# ML estimates for real and hypothetical materials (not calculations)

ML-r2SCAN+rVV10 run on stack of two Ta2AuS6 monolayers (remark: this method failed a lab check) finished: work of separation = 0.341 J/m²
ML-DFT-r2SCAN run on As5MnTh3 in #43, neutral manganese monovacancy, Mn-rich finished: formation enthalpy = 0.97 eV
ML-r2SCAN with HSE06 band edges run on MgWO4 in P2/c, C on O's site, in the growth that favours it most (remark: further charges may be stable) finished: formation energy with the Fermi level at midgap = 3.75 eV
ML-r2SCAN+rVV10 with HSE06 band edges run on Cu(111) on PbF2(110) (fluorite structure) finished: Schottky barrier to the conduction band = 2.46 eV
ML-DFT-r2SCAN run on GaGeY in #63 finished: bulk elastic modulus = 79 GPa
ML-r2SCAN+rVV10 run on amorphous Sr0.86Zr0.14O0.872N0.179 (remark: a learned potential made the glass) finished: elastic modulus (E) = 56 GPa
ML-DFT-r2SCAN run on Ga3Pd5 in #65 finished: unscreened plasma frequency = 4.91 eV
ML-GW (G0W0 from r2SCAN) run on Sr3Sc4Ag4Se6S5 in Pmn21 finished: estimated energy gap = 2.14 eV
an ML model of the study of a defect (r2SCAN, against HSE06's band edges) run on Ba2CaO3 in #164, copper at an interstitial site (remark: further charges may be stable) finished: ΔE_f of the defect at midgap under optimal growth conditions for its formation = 1.75 eV
ML-DFT-r2SCAN run on Bi5Ca3Hf5O3 in #123 finished: modulus of rigidity = 24.1 GPa
ML-HSE06+D3 run on Ag2CuInS9Sn in #8 finished: estimated energy gap = 1.19 eV
an ML model of the study of adsorption in HSE06 (starting from r2SCAN's structures) run on MgSeO4·H2O(20-1) in #15 finished: H adsorption energy (HSE06) = 0.64 eV
ML-HSE06 on a learned potential's paths run on LiO2Ti in #2, lithium diffusion via vacancies, ion charge: 3, path: the easiest finished: activation energy for migration = 0.67 eV
ML-DFT-r2SCAN run on GePd2Y in #62 finished: modulus of rigidity = 45.1 GPa
ML-DFT-r2SCAN run on Co8Ti7(11-20) in #166 finished: E_vac − E_F = 4.12 eV
an ML model of a dielectric-dependent hybrid with spin–orbit coupling run on β-(AlxGa1−x)2O3 (x = 0.125)/β-Al0.25In0.5Ga1.25O3 heterojunction, strained to β-Al1.25In0.5Ga0.25O3 (−201) (remark: this method failed a lab check) finished: conduction band offset of β-Al0.25In0.5Ga1.25O3 with respect to β-Al0.25Ga1.75O3 = -0.13 eV